Machine-learning estimates, not calculations

- P63/mmc Co(10-10) on Fm-3m Au(100): ML-r2SCAN+rVV10 W_sep 3.03 J/m²
- tetragonal CoPt (100) on an orthorhombic Sc2S3 (001) substrate: ML-r2SCAN+rVV10 (remark: this method failed a lab check: work of separation) W_sep 1.86 J/m²
- orthorhombic FeSe2 (101) on a cubic SrTiO3 (110) substrate: ML-r2SCAN+rVV10 W_sep 0.82 J/m²
- kesterite Cu2ZnGeTe4 (001) on a tetragonal PrOI (001) substrate: ML-r2SCAN+rVV10 W_sep 0.26 J/m²
- orthorhombic GdAlO3 (110) on an orthorhombic CsS (010) substrate: ML-r2SCAN+rVV10 W_sep 0.99 J/m²
- I-42m Cu2CdSiTe4(001) on Fm-3m NaBr(100): ML-r2SCAN+rVV10 W_sep 0.33 J/m²
- rock-salt PaAs (100) on an orthorhombic Sb2Se3 (100) substrate: ML-r2SCAN+rVV10 (remark: this method failed a lab check: work of separation) W_sep 0.83 J/m²
- C40 TaGe2 (0001) on an α-Ga (111) substrate: ML-r2SCAN+rVV10 W_sep 2.07 J/m²